{"compound": "W3Cu2Bi7", "space_group": "R-3m", "method": "ML-r2SCAN", "unscreened plasma energy of free electrons [eV]": 3.53}